Surrogate-model predictions

hexagonal Nb2AlC(0001) on top of cubic CoSi(111) by ML-r²SCAN+rVV10 -> work of separation 5.16 J/m²